About these data: all values are estimated by a machine-learned model of the named method and are neither calculated nor measured. Some random noise has been added.

Going by ML-r2SCAN+rVV10, the work of separation (relaxed separated slabs minus the joined interface, per unit area, with the impurity on its preferred side) for Fe (110) deposited over hydrogen at 6.5 atoms per nm² on NiGe (011) (remark: this method has passed no lab check, and failed one on pairs that react) should be about 2.62 J m⁻².
The ML-HSE06 number for the interstitial binding energy (relative to the existing neutral cluster and a distant neutral interstitial, positive if bound) of an interstitial iron atom added to a vacant site bordered by three S in substitutional positions in α-Ge is 2.32 eV.
For reference, the ML-r²SCAN work of separation after relaxation for Sc (0001) on W2C (111) with zirconium at a dose of 6.8e14 cm^-2 where the two meet (remark: not checked against measurements) is about 3.2 J m⁻².
At the ML-r2SCAN+rVV10 level, the interfacial work of separation for Fe (110)/CaO (001) with 6.1e14 atoms/cm² of fluorine between film and substrate (remark: this method failed a lab check: a work of adhesion's change between two substrates) is 0.78 J m⁻².
For the Sb (0001)/B-terminated ScB2 (11-21) interface with hydrogen at an areal density of 4.8 nm^-2 (remark: not checked against measurements), the ML-r²SCAN relaxed work of separation is 0.8 J m⁻².
The ML-HSE06 result for the binding energy (positive if they attract) (between neutral defects) of the S-Ba pair (S_Ge–Ba_Ge) in α-Ge is 2.8 eV.
With exchange and correlation described by ML-HSE06, the binding energy for neutral pair from neutral constituents (isolated defects minus complex) for Ag on B's site next to Si on N's site in BN (F-43m) is 3.02 eV.
